According to ML-r²SCAN, Ce4IrNi (space group #61) has a reflectivity at 550 nm of 55.7 %.

At the ML-r²SCAN level, ScHfPdAu (space group #216) shows a reflectivity at 550 nm of 38.7 %.

According to ML-r²SCAN, ScAl2Ge (space group #189) has a reflectivity at 550 nm of 61.1 %.

According to ML-r²SCAN, CaTa3 (space group #123) has a reflectivity at 550 nm of 52.8 %.